Machine-learning estimates, not calculations

{"compound": "rutile SnO2", "system": "nearest-neighbour pair of N occupying one O site and an extra Li atom between lattice sites", "method": "estimated HSE06", "remark": "shallow levels aren't counted", "transition level above valence band (+6/+5) [eV]": 0.34}
{"compound": "baddeleyite (ZrO2)", "system": "Cl_O-C_i pair", "method": "surrogate HSE06", "remark": "shallow levels aren't counted", "transition level below conduction band (+5/+2) [eV]": 2.53}
{"compound": "o-HfO2", "space_group": "Pca21", "system": "complex of Li in place of one Hf atom and a missing Hf atom", "method": "ML-HSE06", "neutral complex dissociation energy [eV]": 1.51}
{"compound": "SiC", "system": "+2 state of the Ti interstitial, 3C", "method": "ML-estimated HSE06", "hopping barrier for long-range diffusion [eV]": 2.71}
{"compound": "α-quartz SiO2", "system": "complex of B replacing a Si atom and substitutional Li on the Si sublattice", "method": "ML-estimated HSE06", "fixed-charge binding energy (q = 0) [eV]": 2.37}
{"compound": "rock-salt MgO", "system": "Na in place of one Mg atom paired with interstitial K", "method": "surrogate HSE06", "complex binding energy, Na_Mg(0) + K_i(+1) → Na_Mg–K_i(+1) [eV]": 0.26}
{"compound": "tetragonal SrTiO3", "space_group": "I4/mcm", "system": "single Ta atom replacing Ti paired with B on the Ti sublattice at nearest-neighbour distance", "method": "ML-HSE06", "energy lowering upon pairing, B_Ti(-1) + Ta_Ti(+1) → B_Ti–Ta_Ti(0) [eV]": 0.01}
{"compound": "wurtzite AlN", "system": "Ca_Al-Na_i complex", "method": "ML-HSE06", "binding energy (positive if they attract) (Ca_Al(+1) + Na_i(+1) → Ca_Al–Na_i(+2)) [eV]": 0.01}
{"compound": "cubic ZnSe", "system": "Cr_i-Zn_i complex", "method": "ML-HSE06", "neutral binding energy [eV]": 0.73}
{"compound": "bulk 2H-MoS2", "system": "Si on Mo's site next to interstitial S", "method": "ML-HSE06", "remark": "shallow levels aren't counted", "+1/0 thermodynamic level (from VBM) [eV]": 0.06}
{"compound": "BN", "space_group": "F-43m", "system": "complex of Sc in place of one B atom and a N vacancy", "method": "ML-HSE06", "remark": "shallow levels aren't counted", "E(+2/+1) − E_VBM [eV]": 0.93}
{"compound": "hexagonal La2O3", "system": "C replacing a La atom next to a K_i interstitial", "method": "surrogate HSE06", "remark": "shallow levels aren't counted", "E(+4/+3) − E_VBM [eV]": 0.33}
{"compound": "bixbyite In2O3", "system": "N_O substitution beside Be at an In site", "method": "surrogate HSE06", "complex binding energy, Be_In(0) + N_O(+4) → Be_In–N_O(+4) [eV]": 2.97}
{"compound": "bixbyite Sc2O3", "system": "Al on Sc's site next to Mn on Sc's site", "method": "ML-HSE06", "binding energy associated with Al_Sc(0) + Mn_Sc(+2) → Al_Sc–Mn_Sc(+2) [eV]": 0.3}
{"compound": "cubic diamond (carbon)", "system": "substitutional As next to vanadium at an interstitial site", "method": "estimated HSE06", "remark": "shallow levels aren't counted", "(3+/2+) defect level above the top of the valence band [eV]": 0.87}
{"compound": "Hf0.5Zr0.5O2 in hafnia's polar orthorhombic form, with Hf and Zr in alternate (001) planes", "system": "Ti on Hf's site next to interstitial Cu", "method": "ML-predicted HSE06", "complex binding energy, Ti_Hf(0) + Cu_i(+1) → Ti_Hf–Cu_i(+1) [eV]": 0.39}
{"compound": "Rh", "space_group": "Fm-3m", "system": "Nb hopping via vacancies, fcc, on Rh's site, paired with a vacancy of Rh", "method": "estimated r2SCAN", "kinetic barrier to long-range diffusion [eV]": 1.84}
{"compound": "rutile GeO2", "system": "Al substituting for Ge adjacent to the Zn_Ge substitutional defect", "method": "ML-estimated HSE06", "binding energy of the +1 complex [eV]": 0.63}
{"compound": "zinc-blende GaSb", "system": "diffusing Pd interstitials carrying total charge 0", "method": "ML-predicted HSE06", "long-range migration barrier [eV]": 0.31}
{"compound": "β-Si3N4", "system": "Sn-on-Si substitution paired with substitutional Cd on the Si site at nearest-neighbour distance", "method": "ML-estimated HSE06", "remark": "shallow levels aren't counted", "(0/-1) level measured from the valence band maximum [eV]": 0.89}
{"compound": "CaF2", "space_group": "Fm-3m", "system": "N on F's site next to N on F's site", "method": "surrogate HSE06", "remark": "shallow levels aren't counted", "ε(-1/-2) above the valence band maximum [eV]": 5.39}
{"compound": "β-Ga2O3", "space_group": "C2/m", "system": "Ca at a Ga site paired with a Mg atom occupying a Ga site", "method": "estimated HSE06", "neutral complex dissociation energy [eV]": 0.55}
{"compound": "CuAu-type In0.5Ga0.5As", "system": "defect pair of a vanadium interstitial and a Co interstitial, ordered alloy", "method": "ML-predicted HSE06", "pair binding energy for Co_i[+] + vanadium_i[+] + 2 e⁻ -> (Co_i–vanadium_i)[0] (energy cost of separating the pair) [eV]": 0.24}
{"compound": "fluorite CeO2", "system": "P occupying one Ce site and substitutional Ni on the Ce site side by side", "method": "estimated HSE06", "binding energy when E_F lies at mid-gap [eV]": 0.87}